# Approximate values from a learned model for possibly hypothetical materials (not simulated directly)

Within ML-r²SCAN+rVV10, trigonal Ca2Al2Se5 in P-3m1 is found to have a r2SCAN-BTE orientationally averaged lattice thermal conductivity at 300 K in the isotopically pure limit of 7.7 W/(m·K).